Rough figures, taken from calculations and perturbed at random.

As for B on Ge's site next to a vacancy of Ge in zinc-blende SiGe (F-43m, an ordered alloy) (remark: B_Ge–v_Ge(+1) can rearrange into a lower defect; B_Ge–v_Ge(0) can rearrange into a lower defect; at or just beyond a band edge in HSE06), the E_CBM - E(+1/0) with approximate HSE06 comes out at 0.62 eV.
The short answer is that the approximate HSE06 E_CBM - E(+1/0) for the complex formed by a Li substitutional on Zn and an In monovacancy in monoclinic indium gallium zinc oxide (P2/m, atomically ordered alloy) (remark: Li_Zn–v_In(+1) can rearrange into a lower defect; the host may rearrange around Li_Zn–v_In(+1); a lower state of Li_Zn–v_In(+1) may be missing; Li_Zn–v_In(0) can rearrange into a lower defect; the host may rearrange around Li_Zn–v_In(0); Li_Zn–v_In can rearrange into a lower defect) is 2.56 eV.
The E_CBM - E(-1/-2) obtained with approximate HSE06 for a S-vacancy complex in cubic diamond (carbon) is 0.50 eV.
If approximate HSE06 is used for a vacancy of Ga next to interstitial H in zinc-blende GaAs (F-43m) (remark: v_Ga–H_i can rearrange into a lower defect), the resulting E_CBM - E(0/-1) is 1.41 eV.
We report the approximate HSE06 E_CBM - E(0/-1) for the complex formed by a vanadium substitutional on Si and a C monovacancy in 4H-carborundum as 1.3 eV.
The predicted E_CBM - E(+1/0) for the complex formed by a Cl substitutional on C and a P substitutional on Si in 4H-carborundum, using approximate HSE06, is about 0.89 eV.
We consider a selenium–tungsten divacancy in 2H-tungsten(IV) selenide (P6₃/mmc) (remark: v_Se–v_W(-3) may not be converged; the host may rearrange around v_Se–v_W(-2)), for which the approximate HSE06 E_CBM - E(-2/-3) is 0.12 eV.
For the complex formed by a Si substitutional on Zr and a Zr monovacancy in monoclinic zirconium(IV) oxide (remark: the host may rearrange around Si_Zr–v_Zr(0); Si_Zr–v_Zr(-4) may not be converged), the E_CBM - E(0/-4) expected from approximate HSE06 is 3.4 eV.
Based on approximate HSE06, the E_CBM - E(-1/-2) for the complex formed by a Sc substitutional on Hf and a Ti substitutional on Hf in monoclinic ordered Hf₀.₅Zr₀.₅O₂ (Pc, atomically ordered alloy) is estimated at about 1.97 eV.
For the complex formed by an O substitutional on N and interstitial N in gallium mononitride (remark: O_N–N_i(-2) has rearranged away from the named sites), we find the approximate HSE06 E_CBM - E(0/-2) to be 1.04 eV.
For the complex formed by a Nb substitutional on Zr and a Sc substitutional on Zr in m-zirconium(IV) oxide, the E_CBM - E(-1/-2) expected from approximate HSE06 is 0.65 eV.
For the complex formed by an As substitutional on Te and an As substitutional on Te in cadmium(II) telluride (remark: a lower state of As_Te–As_Te(+1) may be missing), the E_CBM - E(+2/+1) expected from approximate HSE06 is 1.33 eV.
For the complex formed by a Si substitutional on Ga and a N monovacancy in gallium mononitride, approximate HSE06 gives the E_CBM - E(+1/0) as 0.75 eV.
